# Surrogate-model predictions for materials that may not exist (not first-principles results)

Q: What does ML-r2SCAN+rVV10 give for Li2SrTiSe4(114) [I-42m, No. 121]?
A: The ionization energy is 5.91 eV.

Q: What does ML-r2SCAN give for Mg2TcO4(001) [I4/mmm, No. 139]?
A: The ionization energy is 4.15 eV.

Q: What does ML-r2SCAN+U give for Ba2WO5(102) [I4cm, No. 108]?
A: The ionization energy is 5.24 eV.

Task: estimate the ML-r2SCAN result for CaSmMgTaO6(001) [P2_1, No. 4] (remark: 4f levels left out).
Answer: ionization energy 5.22 eV

Q: What does ML-r2SCAN give for RaSiN2(110) [I-42d, No. 122]?
A: The ionization energy is 2.65 eV.

Task: estimate the ML-r2SCAN+U+rVV10 result for CuMg2Nb2O8(20-1) [P2_1/c, No. 14].
Answer: ionization energy 7.07 eV

Q: What does ML-r2SCAN give for Sr2Mn2O4Se(210) [Pnma, No. 62]?
A: The ionization energy is 4.22 eV.

Task: estimate the ML-r2SCAN result for Mg2CdZn2Se5(001) [I-4m2, No. 119].
Answer: ionization energy 6.03 eV

Q: What does ML-r2SCAN give for CaY8MgSi6O26(20-21) [P3, No. 143]?
A: The ionization energy is 6.05 eV.

Task: estimate the ML-r2SCAN result for the (101) surface of Na2K4Be2O5 [P42/mnm].
Answer: ionization energy 2.74 eV

Q: What does ML-r2SCAN give for the (010) surface of MgCa2S3 [Fdd2]?
A: The ionization energy is 5.35 eV.

Q: What does ML-r2SCAN+rVV10 give for the (001) surface of Zr2N4O11F6 [P21/m]?
A: The ionization energy is 8.77 eV.